Machine-learning estimates, not calculations

* La-terminated La₂SiO₅ (010)–Tl (0001) interface: ML-predicted r2SCAN+rVV10 (remark: this method failed a lab check: a work of adhesion's change between two substrates) work of separation (WoS) 0.56 J/m^2
* PrHg (110) (Pm3̄m)/Ni₃B (011) (Pnma) interface: ML-predicted r2SCAN+rVV10 work of interfacial separation 3.37 J/m^2
* NiSi₂ (111) (Fm3̄m)/Si (100) (Fd3̄m) interface: ML-predicted r2SCAN+rVV10 (remark: this method failed a lab check: work of separation) work of interfacial separation 1.92 J/m^2
* Pa-3 MgTe2(100) on R-3m SrZrN2(10-14): ML-predicted r2SCAN+rVV10 work of interfacial separation 0.71 J/m^2